## (1110)-oriented Mg<sub>2</sub>Be<sub>3</sub>SeS<sub>4</sub> surface (I-4m2), from the bulk band edges
ML-HSE06 results
ionization energy: 6.63 eV

## (0001)-oriented CaGa<sub>2</sub>Sb<sub>2</sub>Pb<sub>2</sub>O<sub>13</sub> surface (P321), from the bulk band edges
ML-r2SCAN results
ionization energy: 6.70 eV

## MgCl2 (P42/mnm), (110) surface, from the bulk band edges
ML-r2SCAN results
ionization energy: 8.66 eV

## (101)-oriented Ba<sub>3</sub>La<sub>2</sub>V<sub>2</sub>O<sub>11</sub> surface (Pm), from the bulk band edges
ML-r2SCAN results
ionization energy: 5.34 eV

## (10-14)-oriented RbYTlCr<sub>5</sub>S<sub>10</sub> surface (R-3m), from the bulk band edges
ML-r2SCAN results
ionization energy: 5.01 eV

## (100)-oriented Sr<sub>2</sub>ZnCoO<sub>4</sub> surface (P2<sub>1</sub>/c), from the bulk band edges
ML-r2SCAN results
ionization energy: 4.23 eV

## (100)-oriented C<sub>14</sub>H<sub>30</sub>ZnN<sub>2</sub>O<sub>16</sub> surface (P-1), from the bulk band edges
ML-r2SCAN+U+rVV10 results
ionization energy: 6.25 eV

## (010)-oriented MgZnSb<sub>4</sub> surface (F222), from the bulk band edges
ML-r2SCAN results
ionization energy: 4.86 eV

## (11-20)-oriented Y<sub>3</sub>NiRhS<sub>7</sub> surface (P6<sub>3</sub>), from the bulk band edges
ML-HSE06 results
ionization energy: 5.01 eV

## (001)-oriented ScAsSe<sub>2</sub>S<sub>2</sub> surface (P-1), from the bulk band edges
ML-HSE06 results
ionization energy: 6.70 eV

## (11-20)-oriented CaBeSn<sub>2</sub>Se<sub>2</sub>S<sub>2</sub> surface (P6<sub>3</sub>mc), from the bulk band edges
ML-r2SCAN results
ionization energy: 4.54 eV

## (100)-oriented GaP surface (F-43m), from the bulk band edges
ML-r2SCAN results
ionization energy: 5.07 eV

## K2CO3 (P21/m), (10-1) surface, from the bulk band edges
ML-HSE06 results
ionization energy: 4.92 eV

## (0001)-oriented FrTlCl<sub>2</sub> surface (R-3m), from the bulk band edges
ML-r2SCAN+rVV10 results
ionization energy: 5.21 eV

## (10-10)-oriented CsFeIO<sub>6</sub> surface (R-3c), from the bulk band edges
ML-HSE06 results
ionization energy: 7.21 eV

## (001)-oriented V<sub>3</sub>BiTeP<sub>3</sub>O<sub>12</sub> surface (Pm), from the bulk band edges
ML-HSE06 results
ionization energy: 5.02 eV

## (110)-oriented Zn<sub>2</sub>SiS<sub>2</sub> surface (Pmn2<sub>1</sub>), from the bulk band edges
ML-HSE06 results
ionization energy: 5.42 eV

## (11-1)-oriented Y<sub>4</sub>Hf<sub>3</sub>C<sub>3</sub>N<sub>12</sub> surface (P-1), from the bulk band edges
ML-HSE06 results
ionization energy: 5.57 eV

## AcAsO3 (P21/m), (10-2) surface, from the bulk band edges
ML-HSE06 results
ionization energy: 6.04 eV

## (010)-oriented AgMg<sub>2</sub>GaO<sub>4</sub> surface (Pmn2<sub>1</sub>), from the bulk band edges
ML-HSE06 results
ionization energy: 6.72 eV

## Ba2Mn2As2O (C2/m), (111) surface, from the bulk band edges
ML-HSE06 results
ionization energy: 3.72 eV

## (010)-oriented orthorhombic perovskite KCaCl<sub>3</sub> surface, from the bulk band edges
ML-r2SCAN+rVV10 results
ionization energy: 7.15 eV

## (101)-oriented Y<sub>3</sub>TaO<sub>7</sub> surface (C222<sub>1</sub>), from the bulk band edges
ML-r2SCAN+rVV10 results
ionization energy: 6.51 eV

## (010)-oriented As<sub>4</sub>O<sub>3</sub>S<sub>3</sub> surface (Pmc2<sub>1</sub>), from the bulk band edges
ML-r2SCAN+rVV10 results
ionization energy: 6.17 eV

## (010)-oriented Al<sub>2</sub>TiO<sub>5</sub> surface (Cmcm), from the bulk band edges
ML-HSE06 results
ionization energy: 9.09 eV

## (010)-oriented K<sub>9</sub>SrH<sub>9</sub>Cl<sub>2</sub> surface (Pmn2<sub>1</sub>), from the bulk band edges
ML-HSE06 results
ionization energy: 4.46 eV

## Y2Cu(SO4)2(TeO3)2 (P-1), (001) surface, from the bulk band edges
ML-HSE06 results
ionization energy: 8.18 eV

## (01-1)-oriented AsTaO<sub>4</sub> surface (P-1), from the bulk band edges
ML-HSE06 results
ionization energy: 7.81 eV

## (0001)-oriented CsAgTe surface (P6<sub>3</sub>/mmc), from the bulk band edges
ML-HSE06 results
ionization energy: 1.86 eV

## (010)-oriented NaAg<sub>2</sub>GeSb<sub>2</sub>S<sub>5</sub> surface (P-1), from the bulk band edges
ML-r2SCAN+rVV10 results
ionization energy: 5.32 eV

## RaAl2As2O7 (R32), (10-10) surface, from the bulk band edges
ML-HSE06 results
ionization energy: 6.98 eV

## (10-2)-oriented Ba<sub>2</sub>CuSi<sub>2</sub>O<sub>7</sub> surface (C2/c), from the bulk band edges
ML-r2SCAN results
ionization energy: 5.40 eV